- monoclinic TaSe3 (001)/cubic BP (110): ML-r²SCAN+rVV10 with HSE06 band edges (remark: this method failed a lab check) electron barrier 1.12 eV
- trigonal MgI2 (0001) deposited on stannite Ag2ZnSnS4 (001): ML-r²SCAN+rVV10 with HSE06 band edges valence offset (film less substrate) -1.72 eV
- palladium [Fm-3m], dilute Sn dopant: ML-r2SCAN heat of solution from its element -2.04 eV
- Zn4CoO5 [P3m1]: ML-r²SCAN+U mean electron effective mass 0.239 m_e
- Be3Y4O9 [Cmc21], interstitial H: an ML model of the study of a defect (r²SCAN, against HSE06's band edges) (remark: further charges may be stable) defect's formation energy in mid-gap, under the growth that favours it 0.94 eV
- Sc6SiS4 [C2/m], (20-3) surface: ML-r2SCAN surface energy 0.87 J/m2
- (01-12) Ba3Sc4O9 surface [R-3], from the bulk band edges: ML-HSE06 ionization energy 5.00 eV
- LaAlTeS6 [P-6c2]: ML-r²SCAN, quasi-harmonic to first order mean linear thermal expansion at 300 K by r2SCAN 9.6 10⁻⁶/K